Estimated by a model fitted to DFT

The F_O–Zr_Ga pair in β-gallium(III) oxide was studied in ML-hybrid DFT (HSE06), where its binding energy (positive if they attract) (F_O(+1) + Zr_Ga(+1) → F_O–Zr_Ga(+2)) equals -0.62 eV. Within estimated hybrid DFT (HSE06), the Ba_Hf–Cd_Hf pair in monoclinic hafnia (P2₁/c, monoclinic) is found to have a binding energy (positive if they attract) (Ba_Hf(-2) + Cd_Hf(-2) → Ba_Hf–Cd_Hf(-4)) of -0.46 eV. The Au_Ge–Hᵢ pair in germanium-I was studied in ML-hybrid DFT (HSE06), where its binding energy (positive if they attract) (Au_Ge(-2) + H_i(+1) → Au_Ge–H_i(-1)) equals 1.29 eV.